| Compound | Symmetry | Functional | Valence-band hole effective mass [m_0] |
|---|---|---|---|
| monoclinic RbAg2IBrCl | P2_1/m | ML-r2SCAN+rVV10 | 1.5 |
| tetragonal K3TlBr4 | I4/mmm | ML-r2SCAN+rVV10 | 0.5 |
| monoclinic Rb2Li3InO4 | C2/c | ML-r2SCAN meta-GGA | 5 |
| trigonal Sr3SSe2 | P-3m1 | ML-r2SCAN+rVV10 | 0.9 |
| triclinic C12H9NO3 | P-1 | ML-r2SCAN+rVV10 | 8 |
| rhombohedral Al15WO24 | R32 | ML-r2SCAN meta-GGA | 21 |
| orthorhombic RbBa2Br5 | Immm | ML-r2SCAN+rVV10 | 3.0 |
| triclinic Ag2AlBO4 | P1 | ML-r2SCAN meta-GGA | 4 |